Estimates for ideal, clean interfaces

Formula  Functional  Work of separation [J/m²]
hexagonal YB2(10-10) on cubic TbTe(100)  ML-r2SCAN+rVV10  1.89